Surrogate-model predictions

## I4/mmm In(001)/P4/mbm RbAlF4(111) interface
ML-r²SCAN+rVV10 results
remark: this method failed a lab check: work of separation
work of interfacial separation: 0.28 J/m²

## C2/m Ni3Sn4(001)/Pm-3m Ba3SnO(100) interface
ML-r²SCAN+rVV10 results
work of interfacial separation: 1.55 J/m²

## Fd-3m ZrW2(110)/Ia-3 Dy2O3(110) interface
ML-r²SCAN+rVV10 results
remark: this method failed a lab check: work of separation
work of interfacial separation: 2.52 J/m²

## Cmcm Nb2B3(010)/P-3m1 SnS2(0001) interface
ML-r²SCAN+rVV10 results
remark: this method failed a lab check: work of separation
work of interfacial separation: 2.95 J/m²

## Pm-3m SrHg(110) on P43212 SiO2(101)
ML-r²SCAN+rVV10 results
remark: this method failed a lab check: work of separation
work of interfacial separation: 2.49 J/m²

## Pt(111) bonded to ReB2(10−10)
ML-r²SCAN+rVV10 results
remark: this method has passed no lab check, and failed one on pairs that react
work of separation (WoS): 4.61 J/m²

## Cmcm CaAg(010)/Pm-3m ScPd3(110) interface
ML-r²SCAN+rVV10 results
work of interfacial separation: 2.89 J/m²

## P-3m1 Ti2O(01-11)/Im-3m Fe(100) interface
ML-r²SCAN+rVV10 results
work of interfacial separation: 4.28 J/m²

## Pt(111) on Si-ended CoSi(111) (FeSi structure)
ML-r²SCAN+rVV10 results
remark: this method has passed no lab check, and failed one on pairs that react
work of separation (WoS): 3.99 J/m²

## P6/mmm YB2(11-20)/R-3m PtCoO2(11-20) interface
ML-r²SCAN+rVV10 results
work of interfacial separation: 3.03 J/m²

## R-3m Bi(01-12)/P6/mmm YbSi2(11-21) interface
ML-r²SCAN+rVV10 results
work of interfacial separation: 0.89 J/m²

## Pnma Cr3C2(100) on Ibam SiS2(010)
ML-r²SCAN+rVV10 results
remark: this method failed a lab check: work of separation
work of interfacial separation: 1.56 J/m²

## Pnma TiB(001)/Pm-3m LaPd3(100) interface
ML-r²SCAN+rVV10 results
work of interfacial separation: 4.64 J/m²

## Fm-3m LaSe(100) on 6H SiC(10-10)
ML-r²SCAN+rVV10 results
remark: this method failed a lab check: work of separation
work of interfacial separation: 2.52 J/m²

## Ni(111) bonded to VSi2(0001)
ML-r²SCAN+rVV10 results
remark: this method has passed no lab check, and failed one on pairs that react
work of separation (WoS): 4.71 J/m²

## Fd-3m Pd13Te3(111)/I4/mmm ZrH2(101) interface
ML-r²SCAN+rVV10 results
work of interfacial separation: 2.79 J/m²

## P42/mnm CrO2(101)/Cmcm Pd3Te2(021) interface
ML-r²SCAN+rVV10 results
work of interfacial separation: 1.16 J/m²

## RuAl(110) bonded to MoN(0001)
ML-r²SCAN+rVV10 results
remark: this method has passed no lab check, and failed one on pairs that react
work of separation (WoS): 3.49 J/m²

## P213 CoSi(111)/P6/mmm FeSn(0001) interface
ML-r²SCAN+rVV10 results
work of interfacial separation: 3.59 J/m²

## I4/mmm MoSi2(001)/Pm-3m CsHgF3(110) interface
ML-r²SCAN+rVV10 results
remark: this method failed a lab check: work of separation
work of interfacial separation: 2.58 J/m²

## Cmcm YSi(001)/Fd-3m Si(100) interface
ML-r²SCAN+rVV10 results
remark: this method failed a lab check: work of separation
work of interfacial separation: 1.96 J/m²

## R-3m PtCoO2(11-20)/P42/mnm MgF2(100) interface
ML-r²SCAN+rVV10 results
remark: this method failed a lab check: work of separation
work of interfacial separation: 1.03 J/m²

## Fm-3m ScSe(100)/P4mm PbTiO3(210) interface
ML-r²SCAN+rVV10 results
remark: this method failed a lab check: work of separation
work of interfacial separation: 1.77 J/m²

## P63/mmc Hf(0001)/F-43m AlP(110) interface
ML-r²SCAN+rVV10 results
remark: this method failed a lab check: work of separation
work of interfacial separation: 2.59 J/m²

## P63/mmc Er(10-10)/P21/m MoTe2(001) interface
ML-r²SCAN+rVV10 results
work of interfacial separation: 1.92 J/m²

## Fm-3m ThO2(110)/P21/c LaTaO4(100) interface
ML-r²SCAN+rVV10 results
work of interfacial separation: 2.28 J/m²

## I-42d CuInSe2(101) on P63/mmc InSe(0001)
ML-r²SCAN+rVV10 results
work of interfacial separation: 0.17 J/m²

## Fm-3m Al(100)/Pm-3m CsBr(100) interface
ML-r²SCAN+rVV10 results
remark: this method failed a lab check: work of separation
work of interfacial separation: 0.17 J/m²

## Fm-3m Ir2P(111) on Pnma LaYO3(110)
ML-r²SCAN+rVV10 results
remark: this method failed a lab check: work of separation
work of interfacial separation: 1.27 J/m²

## Fm-3m ScSb(100)/Fm-3m Li2Se(110) interface
ML-r²SCAN+rVV10 results
remark: this method failed a lab check: work of separation
work of interfacial separation: 0.76 J/m²

## Fm-3m Rh(111)/Cmcm CaAg(010) interface
ML-r²SCAN+rVV10 results
work of interfacial separation: 2.8 J/m²

## R-3m Bi(0001)/Cmcm ZrGe2(010) interface
ML-r²SCAN+rVV10 results
work of interfacial separation: 1.04 J/m²